Properties predicted by machine learning for materials that may not exist (not calculations).

## orthorhombic ZnAl₂Te₄ (zinc aluminum telluride) (space group #31), v_Te× center, Te-rich
ML-DFT-r2SCAN results
formation energy E_f: 2.53 eV

## ScGaN2 (space group Pmc21), neutral N vacancy, N-rich
ML-DFT-r2SCAN results
formation energy E_f: 3.50 eV

## tetragonal Sr₂FeTiO₆ (space group #123), v_O× center, O-rich
ML-DFT-r2SCAN results
formation energy E_f: 0.80 eV

## GaNd7N8 (space group Cm), neutral Nd vacancy, Nd-rich
ML-DFT-r2SCAN results
formation energy E_f: 7.08 eV